Properties predicted by machine learning for possibly hypothetical materials (not calculations)

[ML-r2SCAN+rVV10] Sr6As2NS [Pmm2]: Im ε_inter at ħω = 0.5 eV = 5.4
[ML-r²SCAN] GeRh2Pt [P2_1/c]: Im ε_inter at ħω = 0.5 eV = 96
[ML-r²SCAN] IrRhCa2Si2 [Ibam]: Im ε_inter at ħω = 0.5 eV = 16.6
[ML-r²SCAN] SnPt2Ti2 [P4/mbm]: Im ε_inter at ħω = 0.5 eV = 46